Estimates from a network trained on simulations (not simulated directly):

compound; symmetry; functional; remark; result
rhombohedral RbIO3 (11-20)/monoclinic ZrSe3 (001) heterointerface; -; ML-r2SCAN+rVV10 with HSE06 band edges; -; valence band offset Ev(RbIO3) − Ev(ZrSe3) -0.8 eV
amorphous La50Al30Si14Ta6 oxide; -; ML-r2SCAN meta-GGA; a learned potential made the glass; formation energy per atom (ΔEf) -3.4 eV atom⁻¹
amorphous Hf77B14Ti9 oxide; -; ML-r2SCAN+rVV10; a learned potential made the glass; formation energy per atom (E_form) -3.5 eV atom⁻¹
tetragonal Cl8N4Sb4; P4_2/n; ML-r2SCAN+rVV10; -; effective mass of holes 3 m₀